# Neural-network predictions

ML-r2SCAN+rVV10 run on SBr2 (P1) finished: hole mass = 2.16 m_e
ML-r2SCAN+U run on Cu7W6O19 (P-1) finished: hole mass = 4.6 m_e
ML-r2SCAN+rVV10 run on Br6K3Sc (Pmn2_1, orthorhombic) finished: hole mass = 9.6 m_e
ML-r2SCAN+rVV10 run on TlCaBiS3 (P21/m) finished: hole mass = 0.78 m_e
ML-r2SCAN+U+rVV10 run on Sr2Bi2HfTa2O12 (Pc) finished: hole mass = 3.19 m_e
ML-r2SCAN run on GaO4PbSb (P4_2/m, tetragonal) finished: hole mass = 1.59 m_e
ML-r2SCAN run on Cs3Rb3Na2Bi8 (P21) finished: hole mass = 2.17 m_e
ML-r2SCAN+U run on CuF4K2 (C2/m, monoclinic) finished: hole mass = 13.5 m_e
ML-r2SCAN run on Ag4Li6Se5 (I-4m2, tetragonal) finished: hole mass = 0.66 m_e
ML-r2SCAN+rVV10 run on CaYAgTe2S (Cmcm) finished: hole mass = 0.56 m_e
ML-r2SCAN+U run on FO4PV2 (I4_1/amd, tetragonal) finished: hole mass = 13.9 m_e
ML-r2SCAN+rVV10 run on Ac2Br2Ge (P-3m1, trigonal) finished: hole mass = 1.74 m_e
ML-r2SCAN run on Cu6Ga3Mg2Se14Y3 (P2_1, monoclinic) finished: hole mass = 1.34 m_e
ML-r2SCAN+rVV10 run on KTlH4Ir2I16 (Pca21) finished: hole mass = 2.41 m_e
ML-r2SCAN run on BaBi2Ga2O7 (C2) finished: hole mass = 5.1 m_e
ML-HSE06 with spin-orbit coupling where it matters, averaged at 300 K, over all directions run on AsInSeZn (Pmn2_1, orthorhombic), carriers: holes finished: mean hole mass in HSE06 = 0.38 mₑ
ML-r2SCAN run on MgS2Sn (Pnma, orthorhombic) finished: hole mass = 0.85 m_e
ML-r2SCAN run on TiTa2N8·H2O (C2/c, monoclinic) finished: hole mass = 1.69 m_e
ML-r2SCAN run on Ge2KLi7O8 (C2/m, monoclinic) finished: hole mass = 4.6 m_e
ML-r2SCAN+rVV10, without spin-orbit coupling, averaged at 300 K, over all directions run on B4Cr3GdO12 (R32, rhombohedral) finished: mean hole mass = 4.6 mₑ
ML-r2SCAN+rVV10 run on Ba5In4Se10 (Fmm2, orthorhombic) finished: hole mass = 2.44 m_e
ML-r2SCAN run on GeTiTeO6 (P-31c) finished: hole mass = 0.74 m_e
ML-r2SCAN run on F7K2Mg2Rb (I4/mmm, tetragonal) finished: hole mass = 8.2 m_e
ML-r2SCAN+rVV10, averaged at 300 K run on C5H5AgO4 (P2_1, monoclinic) finished: mean hole mass = 4.7 mₑ
ML-r2SCAN+rVV10 run on CaLaAuTe3 (Cmcm) finished: hole mass = 0.55 m_e
ML-r2SCAN, without spin-orbit coupling, averaged at 300 K, over all directions run on AlHg4InLi2S8 (P-1, triclinic) finished: mean hole mass = 1.38 mₑ
ML-r2SCAN+rVV10 run on C12H11ClN4O2Rh (C2/m) finished: hole mass = 12.4 m_e
ML-r2SCAN+rVV10 run on C18H12IV5O (P-1, triclinic) finished: hole mass = 14.3 m_e
ML-r2SCAN+U run on As2CrMg4MnO10 (P-1, triclinic) finished: hole mass = 12.4 m_e
ML-r2SCAN+rVV10 run on Cl6NaTl2Y (P2_1/c, monoclinic) finished: hole mass = 2.53 m_e
ML-r2SCAN run on CaLiO5Pu (C2/c, monoclinic) finished: hole mass = 3.22 m_e
ML-r2SCAN run on Ba2Cu3LuO8Pb2 (P4/nmm, tetragonal) finished: hole mass = 0.71 m_e